Machine-learning estimates for real and hypothetical materials (not simulated directly).

When Na3Ca2TaO6 in Fddd is calculated with ML-PBE0, the predicted electronic band gap is 6.64 eV.
When Mg3Cd3Se4S2 in P4/mmm is calculated with ML-DFT-HSE06, the predicted electronic band gap is 0.94 eV.